Machine-learning estimates, not calculations

When rhombohedral RbSmO2(0001) covered by cubic Mo3Ge(111) is calculated with estimated r2SCAN+rVV10 (remark: this method failed a lab check: work of separation), the interface separation energy is 0.57 J/m^2.
When the CuZn(110)–KBr(110) interface is calculated with estimated r2SCAN+rVV10 (remark: this method failed a lab check: a work of adhesion's change between two substrates), the work of interfacial separation per unit area is 0.37 J/m^2.
When tetragonal Ti5Te4(110) covered by face-centered cubic Pd(100) is calculated with estimated r2SCAN+rVV10, the interface separation energy is 2.48 J/m^2.
We ran estimated r2SCAN+rVV10 on Fm-3m VN(100) on Pm-3m SmRh(100) and found that its interface separation energy is 2.81 J/m^2.
When the RuAl(110)–corundum-structured Al2O3(0001) interface is calculated with estimated r2SCAN+rVV10 (remark: this method failed a lab check: a work of adhesion's change between two substrates), the work of interfacial separation per unit area is 1.39 J/m^2.
We ran estimated r2SCAN+rVV10 on γ-Ni(111) covered by cubic ScAl3(110) and found that its interface separation energy is 3.56 J/m^2.
We ran estimated r2SCAN+rVV10 on hexagonal ZnO(11-20) covered by loellingite FeAs2(010) and found that its interface separation energy is 1.01 J/m^2.
We ran estimated r2SCAN+rVV10 on body-centered cubic Li(100) covered by cubic HoTl(100) and found that its interface separation energy is 1.73 J/m^2.
We ran estimated r2SCAN+rVV10 on trigonal Ni2In3(0001) covered by cubic TiW(100) [bcc (100)] and found that its interface separation energy is 2.97 J/m^2.
We ran estimated r2SCAN+rVV10 on antifluorite Be2C(111) covered by rhombohedral KDyS2(0001) and found that its interface separation energy is 0.15 J/m^2.
When Ag(111) on ZrSi(210) (FeB structure) is calculated with estimated r2SCAN+rVV10 (remark: this method has passed no lab check, and failed one on pairs that react), the work of interfacial separation per unit area is 2.14 J/m^2.
When Fm-3m NbN(100) on Fm-3m Rh2P(110) is calculated with estimated r2SCAN+rVV10, the interface separation energy is 2.52 J/m^2.
When the Zn(0001)–Y-ended YB2(11−21) interface is calculated with estimated r2SCAN+rVV10 (remark: this method has passed no lab check, and failed one on pairs that react), the work of interfacial separation per unit area is 1.78 J/m^2.
When tetragonal SrMoO4(001) covered by tetragonal ZnGeP2(100) is calculated with estimated r2SCAN+rVV10, the interface separation energy is 0.47 J/m^2.
We ran estimated r2SCAN+rVV10 on I4/m Hf5Te4(110) on I41/a CaMoO4(001) (remark: this method failed a lab check: work of separation) and found that its interface separation energy is 1.05 J/m^2.
We ran estimated r2SCAN+rVV10 on Pnma IrGe(011) on P63/mmc Nb2GaC(0001) and found that its interface separation energy is 4.24 J/m^2.